# Approximate values from a learned model for possibly hypothetical materials (not simulated directly)

According to ML-DFT-r2SCAN, amorphous Al68Ta25Sc7 oxide (remark: a learned potential made the glass) has an energy of formation of -3.1 eV/atom.